Values estimated by a neural network for known or invented materials (not calculations):

NaCoTiSe3(001) [P4/n, No. 85], from the bulk band edges | ML-r2SCAN meta-GGA | E_vac − E_VBM: 3.8 eV
KDyS2 [R-3m, No. 166], Bi at the S position (Bi_{S}) | ML-HSE06 hybrid DFT (remark: further charges may be stable; 4f levels left out) | ε(+/0) − E_v: 1.2 eV
melt-quenched amorphous Sc0.63Y0.37O1.018N0.321 | ML-HSE06 hybrid DFT (remark: a learned potential made the glass) | estimated gap with tail states: 3.7 eV
interface between IrGa and BAs(110) | ML-r2SCAN meta-GGA | interface energy E_int: 1.0 J/m^2
VCr4Ga [P4/mmm, No. 123] | ML-r2SCAN meta-GGA | intraband plasma frequency: 2.9 eV
BiAgTe2 [P3m1, No. 156] | ML-r2SCAN meta-GGA (remark: without LO-TO splitting) | highest-frequency Γ mode without LO–TO splitting: 140 cm-1
Cr2PtSn [Fm-3m], (111) surface | ML-r2SCAN meta-GGA | surface formation energy: 1.3 J/m^2
NaAl3ZnCo6(10-10) [P-3m1, No. 164] | ML-DFT (PBEsol) | surface formation energy: 1.6 J/m^2
Ba0.5Ca0.5HfO3/NaTa0.5Sb0.5O3 on Ba0.5Pb0.5SnO3(001) | an ML model of a dielectric-dependent hybrid + spin-orbit coupling (remark: this method failed a lab check) | conduction band offset (second layer relative to the first layer): -1.5 eV
P-6m2 NbN(10-10) on Fddd RuAl2(001) | ML-r²SCAN+rVV10 with HSE06 band edges (remark: this method failed a lab check) | Schottky barrier Φ_n: 0.7 eV
melt-quenched amorphous (SiO2)0.744(La2O3)0.163(CaO)0.093 | ML-r²SCAN+rVV10 (remark: a learned potential made the glass) | Young's modulus E: 71 GPa
enstatite (MgSiO3), O self-interstitial (O_{i}) | ML-r²SCAN with HSE06 band edges (remark: further charges may be stable) | acceptor ionization energy (0/−): 3.1 eV
Sr2Cd15Ge2(10-10) [R-3m, No. 166] | ML-r2SCAN meta-GGA | vacuum work function: 3.8 eV
melt-quenched amorphous Hf0.7Ta0.3O0.86N0.86 | ML-r2SCAN meta-GGA (remark: a learned potential made the glass) | dielectric constant κ (static): 26
AlVO4 [I-4, No. 82] | ML-r²SCANh (remark: without LO-TO splitting) | highest-frequency Γ mode without LO–TO splitting: 1048 cm-1
PbSn0.5Ti0.5O3/K0.5Na0.5Ta0.5Nb0.5O3 on SrTiO3(001) | an ML model of a dielectric-dependent hybrid + spin-orbit coupling (remark: this method failed a lab check) | conduction band offset (second layer relative to the first layer): -0.6 eV
K2PdCl4 [P4/mmm, No. 123] | ML-r²SCAN and r²SCAN+rVV10 | total (electronic + ionic) dielectric constant: 4.6
NaPbSn2Br6 [P2/m, No. 10] | ML-r²SCAN+rVV10 | hole mass: 0.9 m0
TeO3(211) [Fd-3m, No. 227], from the bulk band edges | ML-HSE06 hybrid DFT | E_vac − E_VBM: 9.8 eV
melt-quenched amorphous Sn6Ge19Se75 | ML-r2SCAN meta-GGA (remark: a learned potential made the glass) | dielectric constant κ (static): 9
CaZnAsI [R-3m, No. 166] | ML-r²SCAN+rVV10 | hole mass: 0.8 m0
Pd solute in Ta at 500 K | ML-r2SCAN meta-GGA | grain-boundary segregation free energy ΔG_seg: -0.6 eV
TlAsF4 [C2], (30-1) surface, from the bulk band edges | ML-HSE06 hybrid DFT | E_vac − E_VBM: 7.5 eV
C12H18 [P-1, No. 2] | ML-r²SCAN+rVV10 | hole mass: 3 m0